Surrogate-model predictions

formula; system; theory; result
β-Si3N4; Mn occupying one Si site and Li substituting for Si on neighbouring sites; ML-estimated HSE06; binding energy with pair and constituents neutral 1.79 eV
GaSb; substitutional Hf on the Ga sublattice diffusing with a Ga vacancy in the +1 charge state, zinc-blende; ML-HSE06; rate-limiting migration barrier 1.97 eV